Surrogate-model predictions

| compound | case | theory | binding energy (positive if they attract) (As_In(0) + Ge_In(+1) → As_In–Ge_In(+1)) [eV] |
|---|---|---|---|
| zinc-blende InP | As–Ge complex (As<sub>In</sub>–Ge<sub>In</sub>) | ML-estimated HSE06 | 0.13 |